None of the values below was calculated or measured; each is a machine-learned estimate of what the named method would yield. Some random noise has been added.

For the dopant segregation energy (positive if the dopant prefers the semiconductor interior to every interface site) of the Na_i defect at the interface that Si(001) forms with a-Si0.9Ge0.1O2 (remark: an idealized interface; a learned potential made the glass), ML-estimated DFT (r2SCAN) yields -4.29 eV.
For the Ga_Si substitutional defect placed at the MoAl5 (relaxed from COD 1522874)-on-Si(111) interface (remark: an idealized interface), the dopant segregation energy at the ML-estimated DFT (r2SCAN) level of theory is -0.8 eV.
What does ML-estimated DFT (r2SCAN) give for the bulk-to-interface transfer energy (dopant energy at the best interface site minus that in the semiconductor) of the B interstitial at the junction of a-Ti0.6Zn0.4O1.6 and SiGe(001) (remark: an idealized interface; a learned potential made the glass)? -4.62 eV.
Checked the ML-estimated DFT (r2SCAN) segregation energy (best interface site versus semiconductor bulk, negative values favour pile-up) for Al on a host lattice site at the interface between a-Y2O3 and SiGe(001) (remark: an idealized interface; a learned potential made the glass) and got -1.2 eV.
Q: What is the ML-estimated DFT (r2SCAN) segregation energy (dopant energy at the best interface site minus that inside the semiconductor) for a substitutional Te atom at the interface of Si(110) with an overlayer of TiPt8 (remark: an idealized interface)? A: -1.3 eV.
According to ML-estimated DFT (r2SCAN), the segregation energy (minimum dopant energy over interface sites minus its energy within the semiconductor) for substitutional C on the Si site at the interface between Ti3Ir and Si(110) (remark: an idealized interface) equals -0.2 eV.
Our ML-estimated DFT (r2SCAN) estimate of the interface segregation energy (lowest-energy interface site minus semiconductor bulk site) for the HfSi2/Ge(001) heterointerface hosting Ga on the Ge sublattice (remark: an idealized interface) is -0.47 eV.
In the case of an interface between Y and Si(111) containing P substituting for Si (remark: an idealized interface), the energy of segregation (dopant at the optimal interface site minus dopant in the semiconductor) from ML-estimated DFT (r2SCAN) is about -2.7 eV.
For an interface between BaGe6 (relaxed from COD 4341768) and Si(110) containing one B atom in an interstitial position (remark: an idealized interface), ML-estimated DFT (r2SCAN) gives the interface segregation energy as -1.6 eV.
Modelling the ErSi/SiGe(001) heterointerface hosting S substituting for Si (remark: an idealized interface) with ML-estimated DFT (r2SCAN), one finds that the dopant segregation energy (positive if the dopant prefers the semiconductor interior to every interface site) is -5.24 eV.
